Formula  Space group  System  Functional  Formation energy of a pair of neighbouring anti-site defects [eV]
Ti₅Al₂N₂  No. 71  Al–Ti antisite pair, charge: 0  ML-DFT-r2SCAN  1.92